Compound & Space group & System & Theory & Heat of solution from its element [eV] \\
\hline
vanadium (V) & I-43m, no. 217 & dilute-limit In incorporation & ML-r2SCAN & 0.2 \\